# Machine-learning estimates for materials that may not exist

Within ML-r2SCAN+rVV10, Rb<sub>2</sub>SnTe<sub>3</sub> (C2/m) (T/K = 300) is found to have a lattice thermal diffusivity of 0.380 mm²/s.

Within ML-DFT-r2SCAN, SrCoH<sub>9</sub> (P-1) is found to have a hole mass (along c) of 2.85 m_e.

Within ML-r2SCAN+rVV10 with HSE06 band edges, trigonal BaMg<sub>2</sub>Sb<sub>2</sub>(0001) on CaFe2O4-type SrY<sub>2</sub>O<sub>4</sub>(100), lattice match 2 is found to have a conduction offset (film less substrate) of -1.31 eV.

Within ML-r2SCAN+rVV10 with HSE06 band edges, a praseodymium substitutional on cadmium in Ag<sub>2</sub>CdSiTe<sub>2</sub>Se<sub>2</sub> (C2) (defect formation energy minimized over growth conditions) (remark: further charges may be stable) is found to have a formation energy with Fermi level at valence band top (charge 0) of 2.17 eV.

Ni<sub>4</sub>Au<sub>2</sub>Al (I4/mmm) was studied in ML-DFT-r2SCAN, where its resistivity times mean free path along worst axis equals 14.8 ×10⁻¹⁶ Ω m².

Within ML-DFT-r2SCAN, Co<sub>2</sub>NbIn (P6<sub>3</sub>/mmc) is found to have a mean phonon frequency of 172 cm-1.

Within ML-r2SCAN+rVV10, a-HfCN (atomic ratio Hf:C:N = 31:60:9, 3.056 g/cc) (remark: a learned potential made the glass; the potential biases the coordination) is found to have a mean coordination of 4.4.

Within ML-DFT-r2SCAN, ZnAg<sub>4</sub>Al<sub>3</sub> (C2/m) is found to have a plasmonic quality −ε1/ε2 at 633 nm of 0.69.